Task: estimate the ML-r²SCAN result for trigonal Li<sub>4</sub>Ta<sub>3</sub>TeO<sub>12</sub> (#143).
Answer: estimated band gap 0.00 eV

Q: What does ML-r²SCAN give for cubic Hf<sub>6</sub>Th<sub>2</sub>Cu<sub>2</sub>Rh<sub>6</sub>C<sub>3</sub> (#221)?
A: The plasma frequency is 3.32 eV.

Task: estimate the ML-r²SCAN result for tetragonal Y<sub>2</sub>TiAlN (#123).
Answer: shear modulus 75 GPa

Q: What does ML-r2SCAN with HSE06 band edges give for Li on Mg's site in Cu2MgSiSe2S2 (Fmm2) (remark: further charges may be stable)?
A: The transition level above valence band (0/-1) is 0.13 eV.

Q: What does ML-r²SCAN give for the TaN–Ge (100) interface?
A: The interface energy is -0.15 J/m².

Task: estimate the ML-r2SCAN+rVV10 with HSE06 band edges result for the orthorhombic CaZrO<sub>3</sub> (001)/tetragonal SnO<sub>2</sub> (110) heterointerface, lattice match 2.
Answer: valence offset (film less substrate) -0.16 eV

Q: What does ML-PBEsol give for the (221) surface of Ta3C5Mo4 (C2/m)?
A: The surface energy is 2.02 J/m².

Q: What does ML-r²SCAN give for orthorhombic Mg<sub>13</sub>Pa<sub>2</sub>CuIr<sub>4</sub> (#71)?
A: The estimated band gap is 0.00 eV.